Machine-learning estimates, not calculations

When the Li$_{2}$O(111) (antifluorite type)/Pt$_{3}$Sn(111) interface is calculated with ML-predicted r2SCAN+rVV10 (remark: this method failed a lab check: a work of adhesion's change between two substrates), the interfacial work of separation is 0.72 J m⁻².
When a film of TaB$_{2}$(10$\bar{1}$2) on BaGeO$_{3}$(001) is calculated with ML-predicted r2SCAN+rVV10 (remark: this method failed a lab check: work of separation), the interfacial work of separation is 1.48 J m⁻².
We ran ML-predicted r2SCAN+rVV10 on a film of Ta$_{3}$B$_{2}$(111) on CrO$_{2}$(101) and found that its interfacial work of separation is 4.36 J m⁻².
When a film of NiSb$_{2}$(010) on ScGe(111) is calculated with ML-predicted r2SCAN+rVV10, the interfacial work of separation is 1.29 J m⁻².
When a film of La$_{2}$O$_{2}$Te(101) on ScVO$_{4}$(100) is calculated with ML-predicted r2SCAN+rVV10, the interfacial work of separation is 0.69 J m⁻².
We ran ML-predicted r2SCAN+rVV10 on a film of Li(110) on β-Co(111) and found that its interfacial work of separation is 2.14 J m⁻².
We ran ML-predicted r2SCAN+rVV10 on a film of TiSi$_{2}$(111) (Fddd) on TmTl(100) and found that its interfacial work of separation is 2.92 J m⁻².
When Pn-3m SiC2N4(100) on R3m MoS2(0001) is calculated with ML-predicted r2SCAN+rVV10, the interfacial work of separation is 0.25 J m⁻².
When a film of tetragonal YSi$_{2}$(001) on Gd$_{2}$BiO$_{2}$(103) is calculated with ML-predicted r2SCAN+rVV10, the interfacial work of separation is 1.21 J m⁻².
We ran ML-predicted r2SCAN+rVV10 on P63/mcm Hf5Ge3(10-10) on I4/mmm In(101) and found that its interfacial work of separation is 2.53 J m⁻².
When P63/mmc Mg(10-10) on P4mm BaTiO3(110) is calculated with ML-predicted r2SCAN+rVV10 (remark: this method failed a lab check: work of separation), the interfacial work of separation is 1.2 J m⁻².
When Fd-3m Fe3O4(100) on Pm-3m Ti3AlC(100) is calculated with ML-predicted r2SCAN+rVV10, the interfacial work of separation is 4.3 J m⁻².